However they are worded, all statements below give machine-learned estimates of the named method's results, not calculations or measurements. Some random noise has been added.

For the P_O substitutional defect and a single Cr atom replacing Ge on neighbouring sites in rutile GeO2, the ML-estimated HSE06 binding energy (energy released when two neutral defects form a neutral pair) is 1.1 eV.
Here the relaxed work of separation (cost per unit area of detaching the film, with the impurity on the more favourable face) for TiN(001) on FeSi-type CoSi(001) with O at 0.56 monolayer coverage between them (remark: this method has passed no lab check, and failed one on pairs that react) is given by ML-estimated r2SCAN+rVV10 as about 2.94 J/m².
Estimated dopant segregation energy (positive if the dopant prefers the semiconductor interior to every interface site) for Si on the Ge sublattice located at the Ge(111)/TiGe2 boundary (remark: an idealized interface) (ML-estimated r2SCAN): 0.1 eV.
For one Fe atom adsorbed on the sheet and the F-on-S substitution side by side in monolayer MoS2, the association energy (energy released on pairing, with all species neutral) expected from ML-estimated HSE06 is 1.7 eV.
For a system consisting of the Pt (fcc)/Ge(111) interface with the Al interstitial (remark: an idealized interface), the ML-estimated r2SCAN best-site segregation energy (interface minus semiconductor interior) is -4.57 eV.
The value we adopt for the ML-estimated r2SCAN segregation energy per dopant atom of the Se_Si substitutional defect at the interface that SiGe(001) forms with Cr3Ge (A15) (remark: an idealized interface) is about -2.0 eV.
In this work, the bulk-to-interface segregation energy for one Cr atom in an interstitial position at the interface that Si(001) forms with amorphous Hf0.5Zr0.5O1.45N0.36 (remark: an idealized interface; a learned potential made the glass) at the ML-estimated r2SCAN level is -0.8 eV.
Question: For In substituting for Si and Nb at a site normally held by Si in adjacent positions in the silicon lattice, what is the pair stabilization energy (energy saved by combining two neutral defects into a neutral complex) in ML-estimated HSE06? Answer: about 2.0 eV.
For a cluster of three In and one Bi substituted next to a vacancy in silicon, we find the ML-estimated HSE06 total association energy (energy released when the vacancy and all dopants come together, all species neutral) to be 6.63 eV.
The defect binding energy (pair and separate parts all uncharged, positive means bound) obtained with ML-estimated HSE06 for interstitial Zr and the Ta interstitial in adjacent positions in the In2O3 lattice is about -0.26 eV.
Q: What is the ML-estimated HSE06 association energy (energy released on pairing, with all species neutral) for Te at a site normally held by P with one C atom in place of a host P atom as its nearest neighbour in GaP (F-43m)? A: about 2.2 eV.
For the neutral-pair binding energy for Ag at a site normally held by B paired with an empty B lattice site at nearest-neighbour distance in cubic BN, the ML-estimated HSE06 value is 2.29 eV.
Density functional theory with ML-estimated HSE06 puts the defect binding energy (pair and separate parts all uncharged, positive means bound) for the C-on-O substitution as a nearest neighbour of substitutional Sn on the Al site in LaAlO3 (R-3c) at 4.13 eV.
Next is a complex of Au at an interstitial site and N on the O sublattice at nearest-neighbour separation in La2O3 (P-3m1), where ML-estimated HSE06 puts the neutral complex binding energy at 1.6 eV.
The ML-estimated HSE06 value of the binding energy (cost of moving the two defects far apart, all species neutral) for the Ag-on-Ge substitution directly beside the P-on-O substitution in GeO2 (P3121) is 6.0 eV.
ML-estimated HSE06 predicts the pair binding energy (energy of the isolated neutral defects minus that of the neutral pair) for an extra Nb atom on the monolayer and the Mo adatom side by side in monolayer WSe2 to be about 1.2 eV.
